crystalline TaTlN2 on amorphous HfO2 was studied in ML-r2SCAN meta-GGA (remark: a learned potential made the glass; this method failed a lab check), where its effective work function equals 4.15 eV.

the Ga0.75Al0.25Sb/In0.875Al0.125As0.5P0.5 heterojunction, pseudomorphic on InAs(001) was studied in ML-HSE06 + spin-orbit coupling (remark: this method failed a lab check), where its electron barrier from the first layer into the second equals -0.74 eV.

Within ML-r²SCAN with HSE06 band edges, TaIr3/SiGe(110) (remark: this method failed a lab check) is found to have an electron barrier of 0.72 eV.

Within ML-r²SCAN+rVV10, the monoclinic TaSb2(20-1)/L12 VIr3(111) interface (remark: this method failed a lab check) is found to have a work of separation of 2.91 J/m².

A native Si interstitial (Si(i)) in ordered SiSe1.5S0.5 [I212121, orthorhombic] (defect formation energy minimized over growth conditions) was studied in ML-r²SCAN+rVV10 with HSE06 band edges (remark: further charges may be stable), where its formation energy with Fermi level in mid gap equals 2.83 eV.

Within ML-r²SCAN+rVV10, Cs4AlGaAg2Sb4 [P63/mmc, hexagonal] is found to have a bulk modulus of 23.5 GPa.

Within an ML model of a dielectric-dependent hybrid + spin-orbit coupling, the KNbO3/Bi0.5Y0.5ScO3 heterojunction, pseudomorphic on SrTiO3(001) (remark: this method failed a lab check) is found to have a hole barrier from the first layer into the second of -1.04 eV.

AgZn2InSe4 [P63mc, hexagonal] was studied in ML-HSE06 hybrid DFT, where its predicted band gap equals 1.03 eV.

amorphous In45Sn30Zn25 oxide was studied in ML-r²SCAN+rVV10 (remark: a learned potential made the glass), where its Young's modulus equals 112 GPa.

Within ML-r2SCAN meta-GGA, the (110) face of RuSi [P4/nmm, tetragonal] is found to have a work function of 4.80 eV.

The (100) face of Ac2CdInGa22Co13 [Cmc21, orthorhombic] was studied in ML-r2SCAN meta-GGA, where its adsorption energy of CO by r2SCAN equals -1.67 eV.

ZnCr3Ni3Ge3S9O7 [P-1, triclinic] was studied in ML-r²SCAN+U and HSE06, where its static dielectric constant equals 10.3.